Estimates, from a fitted model

ML-estimated a-axis lattice constant [ångströms]
Mg6Co16Si7 (space group No. 225) 8.0
Li2Ru12P7 (space group No. 174) 8.3
YbClF (space group No. 129) 3.99
Pd0.2Rh0.8 (space group No. 225) 3.95
CdCuLa (space group No. 189) 7.4
SeNi2Sn (space group No. 225) 5.20
NdReSO (space group No. 129) 3.90
KLiO (space group P4/nmm) 4.03